Machine-learning estimates, not calculations

At the ML-estimated r2SCAN+rVV10 level, Pm-3m HoTl(111) on Fm-3m CdF2(110) (remark: this method failed a lab check: work of separation) shows a work of separation of 2.92 J/m².

At the ML-estimated r2SCAN+rVV10 level, CaO(100) with a TiAl₃(001) overlayer (remark: this method failed a lab check: work of separation) shows a work of separation of 0.82 J/m².